Properties predicted by machine learning for materials that may not exist

crystal, symmetry, case, functional, remark, result
Ac2HPO2, Cmcm, -, ML-r²SCAN, -, estimated band gap Eg 1.58 eV
CoBi, "P2_13, cubic", -, ML-r²SCAN, -, electrical resistivity at 300 K 63 μΩ cm
"β-Al1.25In0.25Ga0.5O3/β-(Al0.25Ga0.75)2O3, coherently strained to (−201)-oriented β-Al0.75Ga1.25O3", -, -, an ML model of a dielectric-dependent hybrid+SOC, this method failed a lab check, valence band offset (β-Al1.25In0.25Ga0.5O3 relative to β-Al0.5Ga1.5O3) -0.02 eV
GdCoAl4Ge2, R-3m, -, ML-r²SCAN, -, plasma energy ħω_p 3.09 eV
Al(001) coating on CaO(110), -, -, ML-r2SCAN+rVV10, this method failed a lab check, interfacial cleavage energy 1.70 J m-2
CuGa3As2Se2, P-4m2, Ti on Cu's site, ML-r2SCAN+rVV10 with HSE06 band edges, further charges may be stable, E(+/0) - E_VBM 0.92 eV
Cs2GePt4SeS6, C2/m, temperature: 300, ML-r²SCAN, -, "directionally averaged lattice thermal conductivity κl at 300 K for a monoisotopic composition (Peierls–Boltzmann equation, r2SCAN) 1.54 W/mK"
TaPt2 on CdSe(10-10), -, -, ML-r²SCAN, -, γ_int 1.24 J m-2
C14H18N12O8In, "P-1, triclinic", -, ML-HSE06, -, estimated band gap Eg 4.01 eV
Pb2ZrO6, "P4_2/mnm, tetragonal", "V_O⁰, O-rich regime", ML-r²SCAN, -, defect formation energy 2.17 eV
"trigonal Sb2Te(0001)/cubic BP(110) interface, lattice match 2", -, -, ML-r2SCAN+rVV10 with HSE06 band edges, this method failed a lab check, n-type barrier height 1.16 eV
body-centered cubic elemental tantalum, -, Mn at infinite dilution, ML-r²SCAN, -, heat of solution ΔH_sol from the pure element 0.27 eV